Estimates from a network trained on simulations for materials that may not exist (not first-principles results)

ML-r2SCAN+rVV10 with HSE06 band edges run on AuIn2(111)/1L Sb2Te3 junction (remark: this method failed a lab check) finished: electron barrier = -0.2 eV